1. Ni2RhP in Cmcm: ML-r2SCAN ωp 3.93 eV
2. NbS3 (niobium trisulfide) in P2_1/c, phosphorus-for-sulfur substitution (P_S): ML-r²SCAN+rVV10 with HSE06 band edges (remark: further charges may be stable) acceptor level (0/-) above Ev 0.92 eV
3. ordered Na0.625Li0.375Cl in R-3m: ML-r2SCAN electron band mass 0.43 m_e
4. monolayer Bi2Se3 on Ir(100): ML-r²SCAN+rVV10 ideal work of separation (unrelaxed) 3.33 J/m2
5. InF3 (indium(III) fluoride) in R-3c, fluorine diffusing interstitially, ion charge: -1, path: the easiest: ML-r²SCAN on a learned potential's paths Em 0.39 eV
6. Gd2YH3O3 in Imm2, hydrogen monovacancy (V_H): ML-HSE06 (remark: further charges may be stable) donor level (+/0) above Ev 3.28 eV
7. Sc2Ti2Si2Te2O15 in R-3: ML-r2SCAN electron band mass 8.5 m_e
8. AgGa6Al3 in Cmc21, (100) surface: ML-r2SCAN vacuum work function 4.31 eV